Neural-network predictions for known or invented materials (not first-principles results):

With ML-HSE06 with spin–orbit coupling, we obtain for the Zn0.75Cd0.25Se0.25Te0.75–In0.625Al0.1875Ga0.1875As0.5Sb0.5 heterointerface on GaSb(001) (remark: this method failed a lab check) a barrier height for holes going from Zn0.75Cd0.25Se0.25Te0.75 to In0.625Al0.1875Ga0.1875As0.5Sb0.5 of -0.48 eV. With ML-HSE06 with spin–orbit coupling, we obtain for the Si0.21875Ge0.78125–Ge0.9375Sn0.0625 heterointerface on Si(110) (remark: this method failed a lab check) a barrier height for holes going from Si0.21875Ge0.78125 to Ge0.9375Sn0.0625 of -0.38 eV. Calculations on the Al0.0625Ga0.9375As–MgS0.3125Se0.6875 heterointerface on InP(001) with ML-HSE06 with spin–orbit coupling (remark: this method failed a lab check) yield a barrier height for holes going from Al0.0625Ga0.9375As to MgS0.3125Se0.6875 of 2.05 eV. With ML-HSE06 with spin–orbit coupling, we obtain for the GaAs–In0.875Ga0.125P heterointerface on InP(001) (remark: this method failed a lab check) a barrier height for holes going from GaAs to In0.875Ga0.125P of 0.56 eV. With ML-HSE06 with spin–orbit coupling, we obtain for the In0.5Ga0.5P–Si heterointerface on AlAs0.8125Sb0.1875(110) (remark: this method failed a lab check) a barrier height for holes going from In0.5Ga0.5P to Si of -0.34 eV. With ML-HSE06 with spin–orbit coupling, we obtain for the Si–Si0.0625Ge0.9375 heterointerface on Si0.25Ge0.75(001) (remark: this method failed a lab check) a barrier height for holes going from Si to Si0.0625Ge0.9375 of -0.59 eV. Calculations on In0.5Ga0.5As/Zn0.75Mg0.25S0.25Se0.75 on InP(001) with ML-HSE06 with spin–orbit coupling (remark: this method failed a lab check) yield a barrier height for holes going from In0.5Ga0.5As to Zn0.75Mg0.25S0.25Se0.75 of 1.04 eV. With ML-HSE06 with spin–orbit coupling, we obtain for the In0.75Al0.25P0.9375Sb0.0625–InAs0.0625P0.9375 heterointerface on InP(001) (remark: this method failed a lab check) a barrier height for holes going from In0.75Al0.25P0.9375Sb0.0625 to InAs0.0625P0.9375 of 0.05 eV. Calculations on the In0.25Al0.75As0.4375Sb0.5625–GaAs heterointerface on GaSb(110) with ML-HSE06 with spin–orbit coupling (remark: this method failed a lab check) yield a barrier height for holes going from In0.25Al0.75As0.4375Sb0.5625 to GaAs of -0.19 eV. With ML-HSE06 with spin–orbit coupling, we obtain for the ZnO–In0.0625Al0.1875Ga0.75N heterointerface on ZnO(10−10) (remark: this method failed a lab check) a barrier height for holes going from ZnO to In0.0625Al0.1875Ga0.75N of 0.08 eV. With ML-HSE06 with spin–orbit coupling, we obtain for the In0.125Al0.4375Ga0.4375N–Al0.125Ga0.875N heterointerface on InMg(0001) (remark: this method failed a lab check) a barrier height for holes going from In0.125Al0.4375Ga0.4375N to Al0.125Ga0.875N of -0.11 eV. With ML-HSE06 with spin–orbit coupling, we obtain for the In0.75Ga0.25As–Al0.1875Ga0.8125As heterointerface on AlAs0.3125P0.6875(110) (remark: this method failed a lab check) a barrier height for holes going from In0.75Ga0.25As to Al0.1875Ga0.8125As of 0.44 eV.